ML-DFT (r2SCAN) gives monoclinic HgMgS2 in Cm a ΔE to next CB of 2.21 eV.